# Machine-learning estimates for materials that may not exist

When ScSnSbPt2 (I41md) is calculated with ML-DFT (r2SCAN), the lowest plasma frequency is 3.22 eV.